Machine-learning estimates, not calculations

{"formula": "Fm-3m NbC(100) on P42/mnm SnO2(110)", "xc": "ML-predicted r²SCAN+rVV10", "remark": "this method failed a lab check: work of separation", "work of separation [J/m²]": 1.18}
{"formula": "film of cubic Mo3Ga (100) on monoclinic ScTaO4 (010)", "xc": "ML-predicted r²SCAN+rVV10", "remark": "this method failed a lab check: work of separation", "work of separation [J/m²]": 1.82}